In place of calculations or measurements, all entries below give a machine-learned model's estimate of what the named method would yield. Some random noise has been added.

Q: What is the estimated hybrid DFT (HSE06) E_bind (positive if bound) for neutral pair from neutral constituents for the H-Pt pair (H_{O}–Pt_{i}) in sinoite (Si2N2O)? A: about 5.11 eV.
The estimated DFT (r2SCAN) interface segregation energy for a single nitrogen interstitial at the Si(111) face beneath a layer of Ag₃Sb (relaxed from COD 1510041) (remark: an idealized interface) is about -1.8 eV.
Evaluating the relaxed work of adhesion for In(101)/V-ended aluminium diboride-structured VB₂(0001) with carbon at 5.8 atoms per nm² between film and substrate (remark: not checked against measurements) with estimated DFT (r2SCAN) gives about 1.95 J/m².
Within the estimated DFT (r2SCAN) approximation, the segregation energy (minimum dopant energy over interface sites minus its energy within the semiconductor) for magnesium on the Si sublattice where YIn meets Si(111) (remark: an idealized interface) takes the value -2.3 eV.
System: the Na(110)-on-N-ended TaN(0001) (tungsten carbide type) interface carrying an amount of boron equivalent to 1.29 ML (remark: not checked against measurements); functional: estimated DFT (r2SCAN); work of adhesion (energy per area to part the interface into relaxed surfaces, leaving the impurity where the energy is lower): 1.5 J/m².
The estimated DFT (r2SCAN) functional places the segregation energy per dopant atom for substitutional arsenic on the Si site at the boundary between Si(110) and a film of SrGe (relaxed from COD 2311053) (remark: an idealized interface) at -1.2 eV.
In this work, the binding energy (neutral pair relative to its separate neutral parts, positive if bound) for a complex of substitutional hydrogen on the Se site and a vacancy left by a missing Mo atom at nearest-neighbour separation in 1L-MoSe₂ at the estimated hybrid DFT (HSE06) level is about 1.5 eV.
Our estimated r²SCAN+rVV10 estimate of the work of separation for CuAu(101) deposited over aluminum at 8.3 atoms per nm² on tugarinovite-structured MoO₂(1̄01) (remark: this method has passed no lab check, and failed one on pairs that react) is 2.3 J/m².
System: a film of W(110) on matlockite-structured LaOBr(001) with 10.5 sulfur atoms per square nanometre at the interface (remark: not checked against measurements); functional: estimated DFT (r2SCAN); separation energy per unit area (after relaxation, impurity kept on the side that minimizes the energy): about 0.1 J/m².
Method: estimated r²SCAN+rVV10; property: work of separation after relaxation; structure: the Ti(0001)-on-niobium monoxide-structured NbO(110) interface carrying chlorine at 4.0 atoms per nm² (remark: this method has passed no lab check, and failed one on pairs that react); value: 2.43 J/m².
Next is the Cl_i defect in the interfacial region of a-Ga₀.₉Al₀.₁O₁.₅/Si(001) (remark: an idealized interface; a learned potential made the glass), where estimated DFT (r2SCAN) puts the interface segregation energy (referenced to the dopant inside the semiconductor, negative if the best interface site attracts it) at -4.6 eV.
As for a pair made of a substitutional strontium impurity at the germanium site and a substitutional tin impurity at the silicon site (Sr$_{Ge}$–Sn$_{Si}$) in zinc-blende Si$_{0.5}$Ge$_{0.5}$ (long-range-ordered alloy), the association energy for neutral pair from neutral constituents (energy released on pairing) with estimated hybrid DFT (HSE06) comes out at 0.4 eV.
The predicted energy of segregation (dopant at the optimal interface site minus dopant in the semiconductor) for one carbon atom in an interstitial position at the Ge(001) face beneath a layer of VSi₂ (remark: an idealized interface), using estimated DFT (r2SCAN), is -3.6 eV.
The value we adopt for the estimated hybrid DFT (HSE06) binding energy E_b (positive means attraction) for neutral pair from neutral constituents of F substituting for O next to the Ru interstitial in α-SnO is 0.62 eV.
[estimated hybrid DFT (HSE06)] The association energy (neutral defects, > 0 is attractive) for the H_Ge-Li_i complex in zinc blende Si0.5Ge0.5 (ordered alloy structure) is 1.49 eV.
Note on Au(001) on rutile-structured SnO₂(100) with 1.00 ML of fluorine where the two meet (remark: not checked against measurements): interfacial work of separation (both surfaces relaxed, impurity retained by the one that binds it more strongly) with estimated DFT (r2SCAN) is about 0.9 J/m².
